Values estimated by a neural network for real and hypothetical materials.

| Crystal | Theory | Remark | Electron barrier [eV] |
|---|---|---|---|
| LaIr5–In2AsP(110) interface | ML-r2SCAN with HSE06 band edges | this method failed a lab check | -0.16 |
| W5Si3–ZnO(000-1) interface | ML-r2SCAN with HSE06 band edges | this method failed a lab check | -0.05 |
| PtGe2–Ge(111) interface | ML-r2SCAN with HSE06 band edges | this method failed a lab check | 0.74 |
| ScIn3–F-terminated diamond(111) interface | ML-r2SCAN with HSE06 band edges | this method failed a lab check | 0.47 |
| InBi–3C-SiC(110) interface | ML-r2SCAN with HSE06 band edges | this method failed a lab check | 0.69 |
| ScRh3–β-Ga2O3(100) interface | ML-r2SCAN with HSE06 band edges | this method failed a lab check | 0.23 |
| Ta2C–β-Ga2O3(100) interface | ML-r2SCAN with HSE06 band edges | this method failed a lab check | 0.23 |
| Zr6FeAl2 on InAs(110) | ML-r2SCAN with HSE06 band edges | this method failed a lab check | -0.48 |
| ZrNi2Si2–AlN(0001) interface | ML-r2SCAN with HSE06 band edges | this method failed a lab check | 2.48 |
| Nb3Os–H-terminated diamond(111) interface | ML-r2SCAN with HSE06 band edges | this method failed a lab check | 4.41 |
| ScRu–Si(100) interface, with B segregation | ML-r2SCAN with HSE06 band edges | this method failed a lab check | 0.30 |
| Hf5Si3–CdSe(000-1) interface | ML-r2SCAN with HSE06 band edges | this method failed a lab check | 0.01 |